At the ML-r²SCAN level, largely disordered CaY on amorphous Al2O3 (remark: a learned potential made the glass; this method failed a lab check) shows an effective work function of 3.19 eV.